Estimates for ideal, clean interfaces

| Crystal | Functional | Remark | Result |
|---|---|---|---|
| P4/mmm NbRu(110) on P4/mmm MnIr(110) | estimated r2SCAN+rVV10 | - | ideal work of separation (W_sep) 4.8 J/m2 |
| Fm-3m Co2FeAl(111) on Pm-3n Mo3Ga(111) | estimated r2SCAN+rVV10 | - | ideal work of separation (W_sep) 5.63 J/m2 |
| cubic ScPd3 (111)/L12 ThRh3 (100) interface | estimated r2SCAN+rVV10 | - | ideal work of separation (W_sep) 3.54 J/m2 |
| tetragonal MoO2 (100)/rock-salt LiF (100) interface | estimated r2SCAN+rVV10 | this method failed a lab check: work of separation | ideal work of separation (W_sep) 0.17 J/m2 |
| hexagonal Zr5Si3 (10-11)/rhombohedral RbSmS2 (10-14) interface | estimated r2SCAN+rVV10 | this method failed a lab check: work of separation | ideal work of separation (W_sep) 1.56 J/m2 |
| Al3Sc(111) on TiB(210) (FeB structure) | estimated r2SCAN+rVV10 | this method has passed no lab check, and failed one on pairs that react | separation work 3.42 J/m2 |
| NaCl-type LaBi (100)/tetragonal Ti5Se4 (100) interface | estimated r2SCAN+rVV10 | - | ideal work of separation (W_sep) 0.68 J/m2 |
| cubic MgS (100)/orthorhombic CaZrO3 (010) interface | estimated r2SCAN+rVV10 | - | ideal work of separation (W_sep) 0.81 J/m2 |
| Pm-3m Sc3InN(110) on P-3m1 Mg3Nb6O11(11-20) | estimated r2SCAN+rVV10 | this method failed a lab check: work of separation | ideal work of separation (W_sep) 2.78 J/m2 |
| I4/m Ti5Se4(100) on Fm-3m RbH(110) | estimated r2SCAN+rVV10 | this method failed a lab check: work of separation | ideal work of separation (W_sep) 0.42 J/m2 |
| film of Ag (001) on Pd2Si (10−11) | estimated r2SCAN+rVV10 | this method has passed no lab check, and failed one on pairs that react | separation work 2.15 J/m2 |
| tetragonal NbAs (001)/rhombohedral NiTiO3 (10-11) interface | estimated r2SCAN+rVV10 | this method failed a lab check: work of separation | ideal work of separation (W_sep) 2.45 J/m2 |
| P213 CoSi(111) on Pm-3m TiIr3(111) | estimated r2SCAN+rVV10 | - | ideal work of separation (W_sep) 4.43 J/m2 |
| A15 Cr3Si (110)/cubic ZrRu (100) interface | estimated r2SCAN+rVV10 | - | ideal work of separation (W_sep) 5.32 J/m2 |
| cubic YbHg (111)/NaCl-type TbTe (100) interface | estimated r2SCAN+rVV10 | - | ideal work of separation (W_sep) 1.18 J/m2 |
| orthorhombic HfSi2 (010)/cubic LaSn3 (100) interface | estimated r2SCAN+rVV10 | - | ideal work of separation (W_sep) 2.48 J/m2 |
| orthorhombic Nb3B4 (001)/rhombohedral ScCl3 (0001) interface | estimated r2SCAN+rVV10 | this method failed a lab check: work of separation | ideal work of separation (W_sep) 0.61 J/m2 |
| tetragonal NbPd3 (001)/bcc Mo (111) interface | estimated r2SCAN+rVV10 | - | ideal work of separation (W_sep) 4.6 J/m2 |
| γ′-Cu3Al (021)/hexagonal NbSe2 (0001) interface | estimated r2SCAN+rVV10 | - | ideal work of separation (W_sep) 1.21 J/m2 |
| orthorhombic PtGe (001)/cubic LaZn (110) interface | estimated r2SCAN+rVV10 | - | ideal work of separation (W_sep) 2.51 J/m2 |
| film of Ta (110) on W-ended WC (0001) | estimated r2SCAN+rVV10 | this method has passed no lab check, and failed one on pairs that react | separation work 5.59 J/m2 |
| MAX-phase Ti2AlN (0001)/monoclinic InNbO4 (010) interface | estimated r2SCAN+rVV10 | this method failed a lab check: work of separation | ideal work of separation (W_sep) 3.9 J/m2 |
| B2 TiRe (100)/cubic ScAl3 (100) interface | estimated r2SCAN+rVV10 | - | ideal work of separation (W_sep) 4.48 J/m2 |
| hexagonal AlB2 (0001)/trigonal MgBr2 (0001) interface | estimated r2SCAN+rVV10 | this method failed a lab check: work of separation | ideal work of separation (W_sep) 0.24 J/m2 |
| La(111) on YF3(010) (β-YF3 structure) | estimated r2SCAN+rVV10 | this method failed a lab check: a work of adhesion's change between two substrates | separation work 0.7 J/m2 |
| perovskite Ti3AlN (100)/cubic PbS (110) interface | estimated r2SCAN+rVV10 | this method failed a lab check: work of separation | ideal work of separation (W_sep) 1.71 J/m2 |
| α-Al (100)/cubic LaRh2 (110) interface | estimated r2SCAN+rVV10 | - | ideal work of separation (W_sep) 3.54 J/m2 |
| hexagonal TaSi2 (0001)/tetragonal Sn (110) interface | estimated r2SCAN+rVV10 | - | ideal work of separation (W_sep) 2.11 J/m2 |
| hexagonal Tb (0001)/monoclinic Ni3Sn4 (20-1) interface | estimated r2SCAN+rVV10 | - | ideal work of separation (W_sep) 3.13 J/m2 |
| hexagonal NdGa2 (10-12)/cubic Na2Se (111) interface | estimated r2SCAN+rVV10 | this method failed a lab check: work of separation | ideal work of separation (W_sep) 0.76 J/m2 |
| film of AgMg (110) on TiSi (210) | estimated r2SCAN+rVV10 | this method has passed no lab check, and failed one on pairs that react | separation work 1.98 J/m2 |
| tetragonal FePt (101)/bcc Nb (110) interface | estimated r2SCAN+rVV10 | - | ideal work of separation (W_sep) 4.61 J/m2 |